Rb2SrIrO4 in I-4m2 was studied in ML-r2SCAN shifted to the HSE06 gap, where its refractive index at 589 nm (across c) equals 2.2.
ZnCaO2 in Pmn21 was studied in ML-r²SCAN, where its electron polaron binding equals 101 meV.
Within ML-HSE, SrCa3Se4 in P1 is found to have an estimated least direct gap with spin-orbit coupling of 3.3 eV.
C4F10N4Ag2O7 in P-1 was studied in ML-HSE, where its estimated band gap with spin-orbit coupling equals 3.5 eV.